These calculated values have been blurred a little, so none is exact

h-BN in P63/mmc, C on B's site next to Mg on B's site by approximate DFT-HSE06 -> ε(+1/0) − Ev 1.13 eV
rhombohedral LaAlO3 in R-3c, Hf on Al's site next to Sr on La's site by approximate DFT-HSE06 -> ε(+1/0) − Ev -0.44 eV
m-hafnium oxide, complex formed by a nitrogen-on-oxygen substitution and an oxygen vacancy by approximate DFT-HSE06 (remark: the host may rearrange around N_O–v_O(+5)) -> ε(+5/+4) − Ev 0.82 eV
beta-Si3N4 in P63/m, O on N's site next to a vacancy of Si by approximate DFT-HSE06 (remark: the host may rearrange around O_N–v_Si(+1); the host may rearrange around O_N–v_Si(0); O_N–v_Si can rearrange into a lower defect) -> ε(+1/0) − Ev 0.36 eV